These calculated values have been blurred a little, so none is exact.

The approximate r2SCAN upper bound on the migration barrier (in all three dimensions) for Zr diffusing interstitially in β-gallium sesquioxide (+4 charge state) (remark: In r2SCAN a form with the displaced host atom further from the guest, or the host further rearranged, lies up to 0.2 eV below the lowest compact form) is about 2.4 eV.
System: a Mo0.25W0.75Te2/ZrS2 van der Waals heterostructure (remark: unreliable, as it has next to no gap); functional: approximate r²SCAN+rVV10 with HSE06 band edges; electron barrier from the lower sheet into the upper: about 0.92 eV.
Modelling P63/mmc Sr(0001) on I4/mmm Sr4As2O(101) (remark: this method failed a lab check: work of separation) with approximate r²SCAN+rVV10, one finds that the work of separation is 0.86 J/m².
The approximate r²SCAN (VASP, on a learned potential's structure, cutoff ev: 450, grain ang: 14, mesh ang: 32, relaxed ang: 9, semicore: True) value of the segregation energy per defect for a Σ3(112) Mo bicrystal with O inserted at grain-boundary interstitial site 2 (3× supercell) is -1.14 eV.
The approximate r²SCAN+rVV10 with HSE06 band edges value of the electron barrier from the lower sheet into the upper for a MoSeTe/MoSe2 van der Waals heterostructure is about 0.4 eV.
For ScB2 on AlGaAs2(001) (remark: this method failed its lab check), approximate r²SCAN with HSE06 band edges gives the electron barrier as 0.5 eV.
At the approximate r2SCAN level, the lowest energy found relative to the nearest pair (charge +1, 4.37 Å apart) for the S_N-Ga_Al associate in AlN (aluminium nitride) is about -0.1 eV.
Evaluating the lowest energy found relative to the nearest pair (charge +1, 3.61 Å apart) for Ga on Sn's site next to a vacancy of O in rutile SnO2 (P42/mnm) with approximate r2SCAN gives about 0.61 eV.
For the segregation energy from the bulk of In for Si in plane 3 (site 2, with 4 Si as neighbours) at a contact of amorphous Ti0.33Si0.67 on Si, sample 3, approximate r²SCAN (VASP, relaxed) yields about -0.4 eV.
For the Sr_Hf-Ba_Hf associate in monoclinic hafnium(IV) oxide, we find the approximate HSE06 transition level below conduction band (-2/-4) to be about 3.8 eV.
We report the approximate r²SCAN+rVV10 with HSE06 band edges conduction offset (film less substrate) for SrIn2O4(100) [Pnma]/BaZnO2(10-10) [P3121] as about -2.21 eV.
